## V2Tm2O7 pyrochlore
ML-r2SCAN+U results
ΔH_f (incl. SOC): -3.26 eV atom⁻¹

## Tc2Zr4Hf3 in P-1, triclinic
ML-r²SCAN results
ΔH_f (incl. SOC): -0.21 eV atom⁻¹

## Pd4Hf2YGe4 in P21/m, monoclinic
ML-r²SCAN results
ΔH_f (incl. SOC): -0.83 eV atom⁻¹

## Si16H8Br6IPt12 in P-1
ML-r2SCAN+rVV10 results
ΔH_f (incl. SOC): -0.42 eV atom⁻¹

## Cs2TaH7 in C2/c
ML-r²SCAN results
ΔH_f (incl. SOC): -0.28 eV atom⁻¹

## Y2MgRu3Ga4 in P-4m2
ML-r²SCAN results
ΔH_f (incl. SOC): -0.46 eV atom⁻¹

## AuAsCr in Ima2, orthorhombic
ML-r2SCAN+rVV10 results
ΔH_f (incl. SOC): -0.07 eV atom⁻¹

## YBr2 in P42/mnm, tetragonal
ML-r²SCAN results
ΔH_f (incl. SOC): -1.91 eV atom⁻¹